Estimated by a model fitted to DFT

formula  functional  remark  result
osmium monosilicide (110) on top of silver molybdate (110)  surrogate r2SCAN+rVV10  -  work of separation per unit area 2.26 J/m²
Ti2AlC (0001) on top of zinc germanium nitride (010)  surrogate r2SCAN+rVV10  this method failed a lab check: work of separation  work of separation per unit area 3.95 J/m²
ThIr5 (10-10) on top of NaInS2 (10-14)  surrogate r2SCAN+rVV10  this method failed a lab check: work of separation  work of separation per unit area 1.91 J/m²
niobium monoboride (001) on top of nickel (111)  surrogate r2SCAN+rVV10  -  work of separation per unit area 4.29 J/m²
nickel diantimonide (010) on top of HoHg (100)  surrogate r2SCAN+rVV10  -  work of separation per unit area 2.58 J/m²
titanium trialuminide (001) on top of magnesium (10-11)  surrogate r2SCAN+rVV10  -  work of separation per unit area 2.09 J/m²
yttrium antimonide (100) on top of calcium cyanamide (01-12)  surrogate r2SCAN+rVV10  this method failed a lab check: work of separation  work of separation per unit area 0.46 J/m²
P-3m1 Ge2As2Te5(0001) on R-3m Bi2Te2S(0001)  surrogate r2SCAN+rVV10  -  work of separation per unit area 0.32 J/m²
Hf3Te2 (001) on top of tantalum digermanide (10-11)  surrogate r2SCAN+rVV10  -  work of separation per unit area 0.77 J/m²
hafnium oxide (010) (Pbca) on top of cesium germanium iodide (11-20)  surrogate r2SCAN+rVV10  -  work of separation per unit area 0.55 J/m²
ZrW2 (100) on top of titanium monoselenide (10-10)  surrogate r2SCAN+rVV10  -  work of separation per unit area 2.98 J/m²
Pnma TiB(001) on I-42m Cu2HgSiTe4(103)  surrogate r2SCAN+rVV10  this method failed a lab check: work of separation  work of separation per unit area 2.42 J/m²
titanium carbide (100) on top of Pd3B (001)  surrogate r2SCAN+rVV10  -  work of separation per unit area 2.43 J/m²
iron platinum (100) on top of PtCoO2 (0001)  surrogate r2SCAN+rVV10  -  work of separation per unit area 5.24 J/m²
Fm-3m La(111) on F-43m ErNiSb(110)  surrogate r2SCAN+rVV10  this method failed a lab check: work of separation  work of separation per unit area 2.12 J/m²
Pt(001) on YSi(010) (CrB structure)  surrogate r2SCAN+rVV10  this method has passed no lab check, and failed one on pairs that react  interface separation energy 4.44 J/m²